# A fitted model's guesses for materials that may not exist (not calculations)

[ML-r2SCAN+rVV10] cadmium gallium selenide [No. 20] (remark: without LO-TO splitting): ω_max(Γ) = 267 cm⁻¹
[ML-r2SCAN] Ca2Sc4Ni9Pd [No. 225] (remark: without LO-TO splitting): ω_max(Γ) = 301 cm⁻¹
[ML-r2SCANh] CoAl24B7N32 [P1] (remark: without LO-TO splitting): ω_max(Γ) = 1094 cm⁻¹
[ML-r2SCAN+rVV10] Li2MgSiTe3Se [Pc] (remark: without LO-TO splitting): ω_max(Γ) = 407 cm⁻¹
[ML-r2SCAN+U] GdFeMo3O10 [P1] (remark: without LO-TO splitting): ω_max(Γ) = 853 cm⁻¹
[ML-r2SCAN] K4Ag3F10 [No. 139] (remark: without LO-TO splitting): ω_max(Γ) = 432 cm⁻¹
[ML-r2SCAN] colusite Cu13Ge3WS16 (remark: without LO-TO splitting): ω_max(Γ) = 415 cm⁻¹
[ML-r2SCAN] La2Al2Ge [No. 63] (remark: without LO-TO splitting): ω_max(Γ) = 346 cm⁻¹
[ML-r2SCAN] Rb6Si10O23 [P-62m] (remark: without LO-TO splitting): ω_max(Γ) = 1218 cm⁻¹
[ML-r2SCAN] Ca2LuO2(AsO4) [Cmc21] (remark: without LO-TO splitting): ω_max(Γ) = 860 cm⁻¹
[ML-r2SCAN] TlYF6 [No. 148] (remark: without LO-TO splitting): ω_max(Γ) = 549 cm⁻¹
[ML-r2SCAN+rVV10] Bi2MgH12 [No. 2] (remark: without LO-TO splitting): ω_max(Γ) = 2896 cm⁻¹
[ML-r2SCAN] RbAgZrSeS2 [No. 11] (remark: without LO-TO splitting): ω_max(Γ) = 308 cm⁻¹
[ML-B3LYP] Mn6CrSnP6O28 [No. 15] (remark: without LO-TO splitting): ω_max(Γ) = 1182 cm⁻¹
[ML-r2SCAN+rVV10] V5H8LiPaO4 [P1] (remark: without LO-TO splitting): ω_max(Γ) = 1660 cm⁻¹
[ML-r2SCAN] KNaTlGaF6 [No. 131] (remark: without LO-TO splitting): ω_max(Γ) = 544 cm⁻¹